Calculated results with some random noise added

crystal  case  theory  remark  energy of the -1/-2 transition above the valence band top [eV]
monoclinic ZrO2  C on the O site next to a Ta_Zr substitution  approximate HSE06  at or just beyond a band edge in HSE06  5.28